Surrogate-model predictions

Formula & Method & Remark & Ideal work of separation [J m-2] \\
\hline
P63/mmc Mg(0001) on Cmcm SrSn(010) & ML-predicted r2SCAN+rVV10 & - & 0.73 \\
HoTl(100) (Pm-3m)/CoSn$_2$(110) (I4/mcm) & ML-predicted r2SCAN+rVV10 & - & 2.82 \\
TiAl(101) coating on diamond-structured C(111) & ML-predicted r2SCAN+rVV10 & this method failed its lab check & 2.19 \\
Re(0001) (P6$_3$/mmc)/Fe(110) (Im-3m) & ML-predicted r2SCAN+rVV10 & - & 5.43 \\
Cs$_2$SnCl$_6$(111) (Fm-3m)/Bi$_2$GeTe$_4$(0001) (R-3m) & ML-predicted r2SCAN+rVV10 & - & 0.21 \\
P63/mmc Hf2S(0001) on Cmcm DyCl3(021) & ML-predicted r2SCAN+rVV10 & this method failed a lab check: work of separation & 1.49 \\
RbTmO$_2$(10-14) (R-3m)/Ba$_3$Nb$_2$O$_8$(01-12) (R-3m) & ML-predicted r2SCAN+rVV10 & - & 0.68 \\
AgLaOS(001) (P4/nmm)/AlInAs$_2$(112) (P-4m2) [zincblende (110)] & ML-predicted r2SCAN+rVV10 & - & 0.97 \\
Si$_3$N$_4$(0001) (P6$_3$/m)/ZnS(111)B (F-43m) & ML-predicted r2SCAN+rVV10 & - & 1.85 \\
Fdd2 Y3Ge5(001) on P6/mmm YbSi2(11-21) & ML-predicted r2SCAN+rVV10 & - & 1.73 \\
Ni$_3$S$_2$(10-11) (R32)/CsCl(110) (Pm-3m) & ML-predicted r2SCAN+rVV10 & this method failed a lab check: work of separation & 0.45 \\
NbO(110) (Pm-3m)/TiAlN$_2$(001) (P4/mmm) [rock salt (100)] & ML-predicted r2SCAN+rVV10 & - & 2.22 \\
TaN(100) (Fm-3m)/Zn$_2$SnO$_4$(001) (Imma) [spinel (100)] & ML-predicted r2SCAN+rVV10 & this method failed a lab check: work of separation & 2.62 \\
ZrIr$_3$(111) (Pm-3m)/Rh(100) (Fm-3m) & ML-predicted r2SCAN+rVV10 & - & 5.16 \\
P6/mmm YGa2(0001) on R-3m Bi2Te2Se(0001) & ML-predicted r2SCAN+rVV10 & this method failed a lab check: work of separation & 1.96 \\
Ta$_3$Al$_2$C(100) (P4$_1$32)/Ra(100) (Im-3m) & ML-predicted r2SCAN+rVV10 & - & 1.71 \\
Im-3m Fe(110) on I4/mmm TaNi2(001) & ML-predicted r2SCAN+rVV10 & - & 4.39 \\
Ta$_2$Se$_3$(10-1) (P2$_1$/m)/Cu$_3$NbS$_4$(110) (P-43m) & ML-predicted r2SCAN+rVV10 & this method failed a lab check: work of separation & 0.47 \\
LiGa(111) (Fd-3m)/HfRu(100) (Pm-3m) & ML-predicted r2SCAN+rVV10 & - & 3.06 \\
Zr$_3$AlN(010) (Cmcm)/SrNbO$_3$(100) (Pnma) & ML-predicted r2SCAN+rVV10 & - & 2.63 \\
V$_5$Si$_3$(100) (I4/mcm)/Li$_2$CN$_2$(101) (I4/mmm) & ML-predicted r2SCAN+rVV10 & this method failed a lab check: work of separation & 1.17 \\
W(110) (Pm-3n)/AcH$_2$(110) (Fm-3m) & ML-predicted r2SCAN+rVV10 & - & 2.18 \\
HfTe$_2$(0001) (P-3m1)/CoSi(111) (P2$_1$3) & ML-predicted r2SCAN+rVV10 & - & 1.23 \\
Cmc21 Si2N2O(010) on Pnma PbCl2(001) & ML-predicted r2SCAN+rVV10 & - & 0.57 \\
I41md NbP(001) on Pnma PbBr2(001) & ML-predicted r2SCAN+rVV10 & this method failed a lab check: work of separation & 1.53 \\
ScSe(100) (Fm-3m)/BaTiO$_3$(100) (Amm2) & ML-predicted r2SCAN+rVV10 & this method failed a lab check: work of separation & 2.13 \\
LaZn$_5$(10-10) (P6/mmm)/TaRu(110) (P4/mmm) & ML-predicted r2SCAN+rVV10 & - & 3.37 \\
TiH$_2$(101) (I4/mmm)/Au(110) (Fm-3m) & ML-predicted r2SCAN+rVV10 & - & 2.1 \\
YCuS$_2$(001) (Pnma)/MgAl$_2$Se$_4$(0001) (R-3m) & ML-predicted r2SCAN+rVV10 & - & 0.3 \\
Al(100) (Fm-3m)/Cu$_2$CdSnTe$_4$(001) (I-42m) & ML-predicted r2SCAN+rVV10 & this method failed a lab check: work of separation & 0.92 \\
YSi$_2$(10-10) (P6/mmm)/Ta$_3$N$_5$(001) (Cmcm) & ML-predicted r2SCAN+rVV10 & this method failed a lab check: work of separation & 1.46 \\
Mo$_3$Ga(100) (Pm-3n)/PdSi(101) (Pnma) & ML-predicted r2SCAN+rVV10 & - & 3.87 \\